Surrogate-model predictions

Im-3m W(110) on P42/mnm ZnF2(110) / estimated r²SCAN+rVV10 (remark: this method failed a lab check: work of separation) / work of separation 1.08 J/m²
YGe₃(010) (Cmcm)/SrTa₂O₆(100) (Pnma) / estimated r²SCAN+rVV10 (remark: this method failed a lab check: work of separation) / work of separation 1.51 J/m²
Hf(0001) on TiAl-ended Ti3AlC(001) (antiperovskite structure) / estimated r²SCAN+rVV10 (remark: this method has passed no lab check, and failed one on pairs that react) / work of separation 3.46 J/m²
V(110) bonded to InTaO₄(−111) / estimated r²SCAN+rVV10 (remark: this method failed a lab check: a work of adhesion's change between two substrates) / work of separation 3.05 J/m²